Output of a DFT surrogate (not simulated directly):

La6P2CS3 in C2/m by ML-r2SCAN+rVV10 -> ħω_p (max) 3.64 eV
Si3BaH in Pm-3m by ML-r²SCAN -> interband ε2 at 2 eV 11.4
Sc3O8C2 in P2_1/c by ML-r²SCAN -> average speed of sound 4.64 km s⁻¹
AlZr5N6 in C2/m, neutral vacancy on the N sublattice (V_N) by ML-r²SCAN -> total magnetic moment change ΔM upon vacancy formation 0.000 μB